a-Ge₀.₀₇As₀.₂₇Sb₀.₁₆Se₀.₅; ML-r2SCAN with HSE06's shift (remark: a learned potential made the glass; this method failed a lab check); estimated band gap energy by the Tauc method 1.3 eV
HfTiSbAs (P-6m2), (10-10) surface; ML-RPBE; RPBE adsorption energy of H -0.6 eV
TaN(110)/1L SnSe₂ contact; ML-r2SCAN+rVV10; unrelaxed interfacial cleavage energy 5.5 J m-2
cubic VNi₆Al (Fm-3m, #225), neutral vanadium vacancy defect, V-rich regime; ML-r2SCAN; energy of formation 2.5 eV
trigonal KCdAu₃(CSe)₆ (P312, #149); ML-HSE06; estimated VBM–CBM gap 1.5 eV
HfSiTiNi3PdAs4 (Pm); ML-r2SCAN; shear modulus G 65 GPa
NiBi₂ in contact with SiGe(100); ML-r2SCAN; interfacial energy γ 0.4 J m-2
Ba3Gd4O9 (R3); ML-r2SCAN; m_e* 0.7 m_0
tetragonal CaAgInSi₂ (P4₂/mcm, #132); ML-r2SCAN; bulk modulus K 70 GPa
monoclinic Mg₂Si₂As₃P (P2₁/m, #11); ML-r2SCAN; hole effective mass m_h* 0.5 m_0
cubic Ag₃PO₄ (111); ML-r2SCAN; IP 5.9 eV
triclinic Na₄₈AlGa₇P₂₄ (100) (P-1, #2); ML-r2SCAN; IP 2.7 eV
CoInTa2O8 (C2/c); ML-r2SCAN+U (remark: without LO-TO splitting); ω_max(Γ) 856 cm⁻¹
Sc₃Si₅ in contact with AlP(001); ML-r2SCAN; interfacial energy γ 0.4 J m-2
La3AsTe2 (Cmmm); ML-r2SCAN; shear modulus G 32 GPa
In0.1875Ga0.8125N/Cd0.0625Zn0.9375O on Al0.35Ga0.65N(0001); ML-HSE06 with spin–orbit coupling (remark: this method failed a lab check); valence-band offset (In₀.₁₈₇₅Ga₀.₈₁₂₅N minus Cd₀.₀₆₂₅Zn₀.₉₃₇₅O) 0.1 eV